Machine-learning estimates (not calculations).

Calculations on melt-quenched amorphous 39GeO2–32WO3–24TiO2–5BaO (mol%) with ML-r²SCAN (remark: a learned potential made the glass) yield a static dielectric constant of 10.